Q: What does ML-DFT (r2SCAN) give for Ca2TiSe4 in Immm?
A: The reflectance at a wavelength of 550 nm is 28 %.

Q: What does ML-DFT (r2SCAN) give for Y4GaAsSe2 in #10?
A: The ΔH_f (incl. SOC) is -1.7 eV/atom.

Q: What does ML-DFT (r2SCAN) give for a (110)-oriented surface of Co2ZrSn in #225?
A: The mean tensile surface stress (τ_11 + τ_22)/2 is 2.5 N/m.

Task: estimate the ML-r²SCAN+rVV10 result for La5Te5S2 in C2/m.
Answer: reflectance at a wavelength of 550 nm 28 %

Q: What does ML-r²SCAN+rVV10 give for Sr2GaGeSb in P21/m?
A: The ε″ (interband, 1 eV) is 8.

Task: estimate the ML-r²SCAN+rVV10 result for lithium superoxide in #58.
Answer: density ρ 2.5 g/cm³

Q: What does ML-DFT (r2SCAN) give for PdAgRh5 in #74?
A: The ε″ (interband, 5 eV) is 4.1.

Q: What does ML-DFT (r2SCAN) give for Y6TeSe2O3 in #12?
A: The ε″ (interband, 3 eV) is 3.9.

Q: What does ML-DFT (r2SCAN) give for Ti2MnAl3 in #194?
A: The V/N is 15 Å3/atom.

Task: estimate the ML-DFT (r2SCAN) result for V6AsSe in #38.
Answer: ε″ (interband, 0.75 eV) 59

Q: What does ML-DFT (r2SCAN) give for LaY2GaIn4 in #166?
A: The E-modulus is 53 GPa.

Q: What does ML-DFT (r2SCAN) give for Co2TaN3 in Cmc21?
A: The net magnetization is 0.00 T.

Q: What does ML-DFT (r2SCAN) give for Na5Tm4Ti4O16F in I-4?
A: The energy offset between the first and second valence bands is 0.00 eV.

Q: What does ML-DFT (r2SCAN) give for Ca4Cu7P6 in #229?
A: The ρ·λ is 33 ×10⁻¹⁶ Ω m².

Q: What does ML-DFT (r2SCAN) give for TiTaSn2As2 in #99?
A: The reflectance at a wavelength of 450 nm is 53 %.

Task: estimate the ML-DFT (r2SCAN) result for Ga5Au in #51.
Answer: N(E_F) 0.30 per eV per atom